Machine-learning estimates for real and hypothetical materials

We ran ML-r2SCAN+rVV10 on AlLa₂Te(010) (Cmcm, no. 63) and found that its work function is 3.38 eV.
We ran ML-r²SCAN on V₇TiAl₇BO₂₈(111) (P1, no. 1) and found that its ionization energy is 5.37 eV.